Approximate values from a learned model (not calculations)

Q: What does ML-r2SCAN+rVV10 give for CuAl2BiO6 (space group P-1)?
A: The estimated band gap is 0.54 eV.

Task: estimate the ML-r2SCAN meta-GGA result for Pd12Cu6Sb (space group I4/m).
Answer: incompressibility 172 GPa

Q: What does ML-r2SCAN+rVV10 give for a-SiYON (20.6 at.% Si, 18.3 at.% Y, 45.8 at.% O and 15.3 at.% N) (remark: a learned potential made the glass)?
A: The gravimetric density is 4.00 g/cm^3.

Task: estimate the ML model of a dielectric-dependent hybrid + spin-orbit coupling result for the β-Al1.5Ga0.5O3/β-Al0.5In0.5GaO3 interface on a (001) β-Al0.5In0.25Ga1.25O3 substrate (remark: this method failed a lab check).
Answer: E_c(β-Al0.5In0.5GaO3) - E_c(β-Al1.5Ga0.5O3) -1.23 eV

Task: estimate the ML-r2SCAN meta-GGA result for Ba3La4O9 (space group R3).
Answer: ε_∞ 3.97

Q: What does ML-r2SCAN meta-GGA give for EuAl2S4 (space group Pbcn) (remark: without LO-TO splitting)?
A: The highest optical phonon frequency at Γ is 539 1/cm.

Task: estimate the ML-r2SCAN+U result for LaScO3 (space group Pm-3m).
Answer: elastic shear modulus 99 GPa

Task: estimate the ML-r2SCAN+rVV10 result for CaLa2As2 (space group P4/mbm).
Answer: plasma frequency 1.41 eV

Task: estimate the ML-r2SCAN+rVV10 result for amorphous B62La29Sc9 oxide (remark: a learned potential made the glass).
Answer: gravimetric density 4.01 g/cm^3

Task: estimate the ML-r2SCAN meta-GGA result for Hf3Au4Cu2 (space group Imm2).
Answer: incompressibility 160 GPa

Task: estimate the ML-HSE06 hybrid DFT result for the (0001) facet of barium cobaltite (BaCoO3) (space group P63/mmc) (from the bulk band edges).
Answer: E_vac − E_VBM 5.52 eV

Task: estimate the ML-HSE06 + spin-orbit coupling result for the MgSe/In0.8125Ga0.1875As0.1875P0.8125 interface on a (001) GaSb substrate (remark: this method failed a lab check).
Answer: E_v(MgSe) - E_v(In0.8125Ga0.1875As0.1875P0.8125) -1.48 eV

Task: estimate the ML-r2SCAN+rVV10 with HSE06 band edges result for a film of cubic LiCl (100) on tetragonal Bi2O2Te (103).
Answer: E_v(LiCl) - E_v(Bi2O2Te) -2.86 eV

Q: What does ML-r2SCAN meta-GGA give for Ti3Ag10Sn6Sb2 (112) (space group P4/mmm)?
A: The work function is 4.42 eV.

Q: What does ML-r2SCAN meta-GGA give for LaSmZr2O7 (space group P21/c) (remark: 4f levels left out)?
A: The estimated band gap is 4.43 eV.

Task: estimate the ML-r2SCAN+U result for Ba7Cr9P2W7O49 (space group Pmn21).
Answer: incompressibility 82 GPa

Q: What does ML-r2SCAN+rVV10 give for the P–Ir antisite pair in iridium diphosphide (IrP2) (space group I4122) (charge: 0)?
A: The energy required to interchange two atoms on nearby lattice sites is 4.50 eV.

Task: estimate the ML-r2SCAN+rVV10 result for Pm-3m YPd3(111) on Pnma Sb2Se3(100), fit 2 (remark: this method failed a lab check).
Answer: W_sep 1.45 J/m^2

Q: What does ML-r2SCAN meta-GGA give for ThZrSn5Sb2N2 (space group R-3m)?
A: The E_form is -0.57 eV atom⁻¹.

Q: What does ML-r2SCAN with HSE06 band edges give for Li replacing Cd in CdMgSn2As4 (space group I-42m) (remark: further charges may be stable)?
A: The (0/−) CTL above the VBM is 0.03 eV.

Task: estimate the ML-r2SCAN meta-GGA result for amorphous silicon zinc oxide (Si0.88Zn0.12O1.88) (remark: a learned potential made the glass).
Answer: DC dielectric constant 4.40

Q: What does ML-r2SCAN meta-GGA give for Sr2La3Si3O12F (space group P63/m) (remark: without LO-TO splitting)?
A: The highest optical phonon frequency at Γ is 992 1/cm.

Q: What does ML-r2SCAN meta-GGA give for NiCs2PS4 (001) (space group I-42m)?
A: The surface energy γ is 0.18 J/m^2.

Q: What does ML-r2SCAN meta-GGA give for Sr2RhCuAl4 (space group Amm2)?
A: The elastic shear modulus is 37.1 GPa.

Task: estimate the ML-r2SCAN+U on a learned potential's paths result for Ca vacancy (Va_Ca) diffusion in tricalcium phosphate (Ca3(PO4)2) (space group P21/c) (ion charge: 2, path: the easiest).
Answer: barrier height for migration 1.39 eV

Task: estimate the ML-r2SCAN meta-GGA result for YHfTh2Zr2N2 (space group P-1).
Answer: estimated band gap 0.00 eV

Q: What does ML-r2SCAN+U+rVV10 and HSE06 give for ZnMnF4 (space group P21/c)?
A: The ε_∞ is 2.29.

Task: estimate the ML-r2SCAN+rVV10 with HSE06 band edges result for Pm-3m LaAlO3(100) on P63/mmc WSe2(0001).
Answer: E_v(LaAlO3) - E_v(WSe2) -1.25 eV

Task: estimate the ML model of a dielectric-dependent hybrid + spin-orbit coupling result for the NaNbO3/AgTaO3 interface on a (001) SrTiO3 substrate (remark: this method failed a lab check).
Answer: E_c(AgTaO3) - E_c(NaNbO3) 0.49 eV

Task: estimate the ML-r2SCAN meta-GGA result for Cu24Ge7Se (space group P-1).
Answer: elastic shear modulus 42.7 GPa

Q: What does ML-r2SCAN+rVV10 give for a-Te-Ge-Sb (36 at.% Ge and 13 at.% Sb, balance Te) (remark: a learned potential made the glass)?
A: The elastic modulus (E) is 26.5 GPa.

Task: estimate the ML-r2SCAN+rVV10 result for Cu3CaCe2Se6 (space group C2/m).
Answer: E_form -1.37 eV atom⁻¹